Machine-learning estimates, not calculations

Formula & System & Functional & Remark & (+2/0) transition level above the valence band [eV] \\
\hline
4H-SiC & defect pair of a P-on-C substitution and Cu in an interstitial position & ML-predicted HSE & shallow levels aren't counted & 2.13 \\